## Mg7Zn14Tc3 (Pmmm)
ML-DFT-r2SCAN results
phonon-limited resistivity at 300 K: 36.3 μΩ cm

## GaAl3 (Pm-3m)
ML-DFT-r2SCAN results
phonon-limited resistivity at 300 K: 4.31 μΩ cm

## hexagonal Ru-Fe compound RuFe2 (P63/mmc)
ML-DFT-PBEsol results
phonon-limited resistivity at 300 K: 48 μΩ cm

## monoclinic Mn-Co compound Mn3Co2 (C2/m)
ML-PBEsol with spin–orbit coupling results
phonon-limited resistivity at 300 K: 55 μΩ cm